Estimates for ideal, clean interfaces

TiSi2(001) (Fddd)/cubic NiAl(111)
functional: ML-r²SCAN+rVV10
W_sep: 3.74 J/m2

P-4m2 AlInAs2(100) [zincblende (110)] on P213 RuSi(110)
functional: ML-r²SCAN+rVV10
W_sep: 2.04 J/m2

P6/mmm YGa2(11-20) on P4/nmm CuMnAs(100)
functional: ML-r²SCAN+rVV10
W_sep: 2.1 J/m2

rhombohedral NiS(11-20)/hexagonal AcCl3(10-10)
functional: ML-r²SCAN+rVV10
remark: this method failed a lab check: work of separation
W_sep: 0.29 J/m2

trigonal Ag2F(01-11)/tetragonal MgSiAs2(101)
functional: ML-r²SCAN+rVV10
remark: this method failed a lab check: work of separation
W_sep: 1.59 J/m2

cubic TaC(100)/hexagonal Dy(10-11)
functional: ML-r²SCAN+rVV10
W_sep: 2.76 J/m2

Cmmm Nb5B6(010) on Pnma Li3PO4(100)
functional: ML-r²SCAN+rVV10
remark: this method failed a lab check: work of separation
W_sep: 0.74 J/m2

hexagonal SrPd5(11-21)/tetragonal CoSn2(110)
functional: ML-r²SCAN+rVV10
W_sep: 2.55 J/m2

cubic Ta3Al2C(100)/cubic SnTe(100)
functional: ML-r²SCAN+rVV10
remark: this method failed a lab check: work of separation
W_sep: 1.94 J/m2

P63mc ZnS(0001)B on Pm-3m PbTiO3(100)
functional: ML-r²SCAN+rVV10
W_sep: 0.5 J/m2

cubic Nb(111)/tetragonal Mo5Si3(101)
functional: ML-r²SCAN+rVV10
W_sep: 4.51 J/m2

hexagonal YCu5(0001)/cubic ScNiBi(110)
functional: ML-r²SCAN+rVV10
remark: this method failed a lab check: work of separation
W_sep: 2.46 J/m2

hexagonal Pt2Ge(11-21)/hexagonal K3P(10-10)
functional: ML-r²SCAN+rVV10
remark: this method failed a lab check: work of separation
W_sep: 1.13 J/m2

Pm-3m NbIr3(111) on Fm-3m K2Pt(111)
functional: ML-r²SCAN+rVV10
remark: this method failed a lab check: work of separation
W_sep: 1.8 J/m2

cubic VIr3(111)/cubic PdSb2(100)
functional: ML-r²SCAN+rVV10
W_sep: 2.49 J/m2

cubic Nb(100)/tetragonal Nb5Se4(100)
functional: ML-r²SCAN+rVV10
W_sep: 2.66 J/m2

cubic Mo3Ge(110)/hexagonal TiSe(10-10)
functional: ML-r²SCAN+rVV10
W_sep: 3.02 J/m2

hexagonal Ta2AlC(0001)/rhombohedral RbLuO2(10-14)
functional: ML-r²SCAN+rVV10
remark: this method failed a lab check: work of separation
W_sep: 0.91 J/m2

Fm-3m Pb(100) on Pnma PtSi(100)
functional: ML-r²SCAN+rVV10
W_sep: 1.76 J/m2

cubic NiMnSb(111)/tetragonal ZnF2(110)
functional: ML-r²SCAN+rVV10
remark: this method failed a lab check: work of separation
W_sep: 1.47 J/m2

orthorhombic ZrGe(001)/orthorhombic PtGe(001)
functional: ML-r²SCAN+rVV10
W_sep: 2.07 J/m2

cubic ZrO2(110)/cubic CdS(110)
functional: ML-r²SCAN+rVV10
W_sep: 0.75 J/m2

cubic ScPt3(111)/orthorhombic Ca3VN3(010)
functional: ML-r²SCAN+rVV10
remark: this method failed a lab check: work of separation
W_sep: 1.86 J/m2

R-3m YOF(0001) on R-3c InF3(0001)
functional: ML-r²SCAN+rVV10
W_sep: 0.61 J/m2